These calculated values have been blurred a little, so none is exact

- monoclinic HfO2, nearest-neighbour configuration of interstitial Cu and substitutional Si on the Hf site: approximate HSE06 energy released by the reaction Si_Hf(0) + Cu_i(+2) → Si_Hf–Cu_i(+2) 1.29 eV
- 3C-SiC in F-43m, single C vacancy and N substituting for C side by side: approximate HSE06 E_B (neutral) 1.03 eV
- c-In2O3, Ge atom occupying an In site paired with W replacing an In atom: approximate HSE06 complex binding energy with E_F at the host's own trapped hole's level -0.62 eV
- Al2O3, diffusing Cr interstitials carrying total charge 0, θ-phase, unpaired electrons: 4: approximate r2SCAN long-range migration barrier (along [0 1 0]) 0.59 eV